A fitted model's guesses for possibly hypothetical materials (not simulated directly):

Q: What does ML-r²SCAN give for LiPd2 [Fd-3m]?
A: The shear modulus is 41.6 GPa.

Q: What does ML-r2SCAN+rVV10 give for As1 Ga1 N4 Zn2 [Pmn21]?
A: The shear modulus is 95 GPa.

Q: What does ML-r²SCAN give for La2TaO5 [I4/m]?
A: The shear modulus is 57 GPa.

Task: estimate the ML-r²SCAN result for In1 Y5 Zn4 [R-3c].
Answer: shear modulus 37.7 GPa

Task: estimate the ML-r2SCAN+U result for F12 N3 O9 S2 Se1 V3 [P-1].
Answer: shear modulus 8.9 GPa

Task: estimate the ML-r²SCAN result for Rh13Zr3 [Amm2].
Answer: shear modulus 109 GPa

Q: What does ML-GGA-PBEsol give for Hf5 Ni1 Sb3 [P63/mcm]?
A: The shear modulus is 69 GPa.

Task: estimate the ML-r²SCAN result for Pt1 Sn1 U1 [P63/mmc].
Answer: shear modulus 43.0 GPa

Q: What does ML-GGA-PBEsol give for Bi2 Ga1 Pb1 [P-6m2]?
A: The shear modulus is 13.0 GPa.

Q: What does ML-GGA-PBEsol give for Na4 O3 Sn1 [Cc]?
A: The shear modulus is 20.0 GPa.

Q: What does ML-r²SCAN give for La8 O26 Si5 Sn1 Sr2 [P1]?
A: The shear modulus is 51 GPa.

Q: What does ML-r2SCAN+rVV10 give for F3 H16 I1 N4 [Pbcn]?
A: The shear modulus is 7.2 GPa.